Estimates, from a fitted model

# ML-estimated refractive index; ML-estimated thermal conductivity [W/(m K)]; ML-estimated energy gap [electron volts]; ML-estimated melting point [kelvins]
KCl0.92F0.08 is 1.5, 3.69, 8.3, 982
Zr0.7Cd0.3O2 is 2.1, 3.35, 4.3, 2051
ZnAlSiSe4(SeNa) is 2.3, 1.06, 3.3, 1086
Sr5Cr7O26 is 2.0, 2.74, 2.4, 1200
K2CaSe2O6 is 1.7, 1.67, 5.2, 1065
H8Mn2O12P2S3 is 1.6, 1.47, 5.2, 689
CaGa3.76Sm0.24O7 is 1.8, 4.00, 4.9, 1896
Ti6Ag2O13 is 2.4, 2.16, 2.7, 1571
PdRb3Br5 is 1.8, 0.75, 1.7, 731
CuSeO4 is 1.9, 3.10, 2.7, 854
Na3Mo2Br9 is 1.9, 0.91, 2.5, 765
HgBrF is 2.0, 0.66, 3.0, 599
Zr0.95Hf0.05Se2 is 3.7, 5.1, 1.1, 1614
NaMgZr2F11 is 1.4, 1.93, 8.5, 1097
AlAs0.46Sb0.54 is 3.1, 21.9, 1.7, 1471
Li2BH4ClO4 is 1.5, 1.85, 6.9, 723
SBr6 is 2.3, 0.89, 2.4, 287
Ga2AlN3 is 2.2, 32.7, 4.1, 2253
GaBrF6 is 1.5, 1.70, 3.9, 456
MoCu3S4 is 2.5, 5.2, 2.0, 1373
Hg0.96Cu0.04S is 2.9, 0.85, 1.6, 903
Cu3SiO4F2 is 1.8, 3.58, 3.0, 1282
Hf2KP3O12 is 1.6, 3.30, 6.4, 1840